Calculated results with some random noise added

Compound & Symmetry & Case & Functional & Remark & Result \\
\hline
monoclinic gallia & - & Al–Ga complex (Al$_\text{Ga}$–Ga$_\text{i}$) & approximate HSE06 & - & binding energy (energy cost of separating the pair) for Al$_\text{Ga}^{×}$ + Ga$_\text{i}^{•}$ -> (Al$_\text{Ga}$-Ga$_\text{i}$)$^{•}$ 0.21 eV \\
HfZrO$_{4}$ (HZO) & Pc, #7 & Sr–Ta complex (SrHf–TaHf), ordered alloy structure & approximate HSE06 & the host may rearrange around Sr_Hf–Ta_Hf(+2); the host may rearrange around Sr_Hf(+1) & binding energy (energy cost of separating the pair) for Sr$_\text{Hf}^{•}$ + Ta$_\text{Hf}^{•}$ -> (Sr$_\text{Hf}$-Ta$_\text{Hf}$)$^{••}$ -0.42 eV \\
HfO2 & Pca21 & La on Hf's site next to Mg on Hf's site & approximate HSE06 & the host may rearrange around La_Hf–Mg_Hf(+1); the host may rearrange around Mg_Hf(+1) & binding energy (energy cost of separating the pair) for La$_\text{Hf}^{×}$ + Mg$_\text{Hf}^{•}$ -> (La$_\text{Hf}$-Mg$_\text{Hf}$)$^{•}$ 0.99 eV \\
diamond cubic silicon & Fd$\bar{3}$m, #227 & N–S complex (NSi–SSi) & approximate HSE06 & - & binding energy (energy cost of separating the pair) for N$_\text{Si}^{×}$ + S$_\text{Si}^{•}$ -> (N$_\text{Si}$-S$_\text{Si}$)$^{•}$ 2.67 eV \\
periclase (magnesia) & - & Na–Na complex (NaMg–NaMg) & approximate HSE06 & - & binding energy (energy cost of separating the pair) for neutral pair from neutral constituents 0.49 eV \\
wurtzite GaN & P63mc & F on N's site next to In on Ga's site & approximate HSE06 & - & binding energy (energy cost of separating the pair) for E$_{F}$ at midgap -0.52 eV \\
InGaZnO$_{4}$ (IGZO) & P2/m, #10 & W–H complex (W$_\text{In}$–H$_\text{i}$), ordered alloy structure & approximate HSE06 & at or just beyond a band edge in HSE06 & (2+/1+) charge transition level below the CBM 0.09 eV \\
α-quartz GeO2 & P3121 & Hf on Ge's site next to Y on Ge's site & approximate HSE06 & Hf_Ge–Y_Ge(0) is lower with its parts further apart; the host may rearrange around Hf_Ge–Y_Ge(+1); a lower state of Hf_Ge–Y_Ge(+1) may be missing & (1+/0) charge transition level above the VBM 1.52 eV \\
zinc-blende GaAs & F-43m & Cu on Ga's site next to Te on As's site & approximate HSE06 & - & binding energy (energy cost of separating the pair) for Cu$_\text{Ga}$′′ + Te$_\text{As}^{•}$ -> (Cu$_\text{Ga}$-Te$_\text{As}$)′ 0.72 eV \\
zinc-blende gallium(III) phosphide & F$\bar{4}$3m, #216 & O–vacancy complex (OP–VGa) & approximate HSE06 & v_Ga can rearrange into a lower defect & binding energy (energy cost of separating the pair) for O$_\text{P}^{•}$ + V$_\text{Ga}$′′ -> (O$_\text{P}$-V$_\text{Ga}$)′ 2.02 eV \\
zinc-blende gallium antimonide & F$\bar{4}$3m, #216 & migration of the Be interstitial, doubly positive & approximate r2SCAN & r2SCAN's barrier changed by +0.40 eV from the smaller supercell to the larger, so it may not be converged in the cell's size & 3D migration energy barrier E$_{m}$ 0.33 eV \\
wurtzite aluminum nitride & - & S incorporated on the N sublattice (SN) & approximate HSE06 & - & (1+/0) charge transition level above the VBM 5.21 eV \\
alpha-aluminium oxide & R$\bar{3}$c, #167 & C–Hf complex (CAl–HfAl) & approximate HSE06 & C_Al–Hf_Al(0) has rearranged away from the named sites; C_Al–Hf_Al(-2) has rearranged away from the named sites & (0/2−) charge transition level above the VBM 5.6 eV \\
rutile titania & P4$_{2}$/mnm, #136 & F–Mg complex (FO–MgTi) & approximate HSE06 & sensitive to the host's soft mode; the host may rearrange around F_O–Mg_Ti(+1) & (1+/1−) charge transition level above the VBM 0.86 eV \\
4H-silicon carbide & P6$_{3}$mc, #186 & B–vacancy complex (BSi–VSi) & approximate HSE06 & B_Si–v_Si(-4) may not be converged; B_Si–v_Si can rearrange into a lower defect; v_Si can rearrange into a lower defect & binding energy (energy cost of separating the pair) for B$_\text{Si}$′ + V$_\text{Si}$′′′ -> (B$_\text{Si}$-V$_\text{Si}$)′′′′ -1.04 eV \\
zinc-blende boron nitride & - & C–H complex (C$_\text{B}$–H$_\text{i}$) & approximate HSE06 & - & (0/2−) charge transition level below the CBM 0.12 eV \\
WC-type tantalum mononitride & P$\bar{6}$m2, #187 & diffusion of N-site S via N vacancies & approximate r2SCAN & - & migration energy barrier E$_{m}$ parallel to the (0 0 1) plane 5.44 eV \\
C & Fd-3m & S on C's site next to Sn on C's site & approximate HSE06 & S_C–Sn_C(0) has rearranged away from the named sites; the host may rearrange around S_C–Sn_C(0); S_C–Sn_C(0) may not be converged; S_C–Sn_C(-1) has rearranged away from the named sites; the host may rearrange around S_C–Sn_C(-1); S_C–Sn_C(-1) may not be converged & (0/1−) charge transition level below the CBM 2.19 eV \\
monoclinic zirconium oxide & P2$_{1}$/c, #14 & Ge–Ge complex (GeZr–GeZr) & approximate HSE06 & - & binding energy (energy cost of separating the pair) for Ge$_\text{Zr}$′′ + Ge$_\text{Zr}$′′ -> (Ge$_\text{Zr}$-Ge$_\text{Zr}$)′′′′ -0.15 eV \\
wurtzite zinc(II) oxide & P6$_{3}$mc, #186 & H–H complex (H$_\text{i}$–H$_\text{i}$) & approximate HSE06 & - & binding energy (energy cost of separating the pair) for neutral pair from neutral constituents -0.32 eV \\
Y2O3 & Ia-3 & C migration by the interstitial mechanism, bixbyite, charge +4 & approximate HSE06 & - & 3D migration energy barrier E$_{m}$ 1.51 eV \\
ordered zinc-blende InGaAs$_{2}$ & P$\bar{4}$m2, #115 & diffusion of As-site Te via As vacancies, doubly positive & approximate r2SCAN & The guest and the vacancy have formal charges of one sign, so they may repel, and be kept together only by the definition; In r2SCAN, at the highest saddle, a mostly filled level lies 0.22 eV above the host's conduction edge, so with that method's gap the defect may not hold this charge there & migration energy barrier E$_{m}$ parallel to the (0 0 1) plane 2.47 eV \\
bixbyite indium sesquioxide & Ia$\bar{3}$, #206 & migration of the As interstitial, net charge +5 & approximate r2SCAN & r2SCAN's barrier changed by -0.31 eV from the smaller supercell to the larger, so it may not be converged in the cell's size; In r2SCAN a form with the displaced host atom further from the guest, or the host further rearranged, lies up to 0.2 eV below the lowest compact form & 3D migration energy barrier E$_{m}$ 1.12 eV \\
tetragonal SrTiO3 & I4/mcm & Fe on Ti's site & approximate HSE06 & sensitive to the host's soft mode; the perfect host can distort, which the reference lacks & (1−/2−) charge transition level below the CBM 0.14 eV \\
beta-silicon nitride & - & vacancy–O complex (V$_\text{Si}$–O$_\text{i}$) & approximate HSE06 & v_Si–O_i can rearrange into a lower defect; v_Si can rearrange into a lower defect & binding energy (energy cost of separating the pair) for E$_{F}$ at the VBM 4.85 eV \\
cubic calcium fluoride & - & La–F complex (La$_\text{Ca}$–F$_\text{i}$) & approximate HSE06 & the host may rearrange around La_Ca–F_i(-2); the host may rearrange around La_Ca(-1) & binding energy (energy cost of separating the pair) for La$_\text{Ca}$′ + F$_\text{i}$′ -> (La$_\text{Ca}$-F$_\text{i}$)′′ -0.5 eV \\
bixbyite scandium(III) oxide & Ia$\bar{3}$, #206 & migration of the Ru interstitial, singly positive, unpaired electrons: 1 & approximate r2SCAN & - & 3D migration energy barrier E$_{m}$ 2.05 eV \\
tetragonal stannous oxide & P4/nmm, #129 & migration of the Cr interstitial, singly positive, unpaired electrons: 3 & approximate r2SCAN & If the spin changes on the way, to 5 unpaired electrons, the barrier in r2SCAN could be as low as 1.24 eV; If the spin changes on the way, to 5 unpaired electrons, the barrier in HSE06 could be as low as 1.06 eV & migration energy barrier E$_{m}$ parallel to the (0 0 1) plane 1.86 eV \\
alpha-quartz SiO2 & P3221 & Ga on Si's site next to interstitial Li & approximate HSE06 & Ga_Si–Li_i can rearrange into a lower defect & (1+/0) charge transition level above the VBM 0.47 eV \\
zinc-blende SiGe & F$\bar{4}$3m, #216 & B–vacancy complex (BSi–VSi), ordered alloy structure & approximate HSE06 & B_Si–v_Si(+1) can rearrange into a lower defect; B_Si–v_Si can rearrange into a lower defect & (1+/0) charge transition level below the CBM 1.44 eV \\
zinc-blende ZnS & F-43m & Al on Zn's site next to a vacancy of S & approximate HSE06 & - & (3+/1+) charge transition level above the VBM 1.26 eV \\
diamond-cubic Ge & Fd-3m & C on Ge's site next to interstitial F & approximate HSE06 & - & (1+/1−) charge transition level above the VBM 0.23 eV \\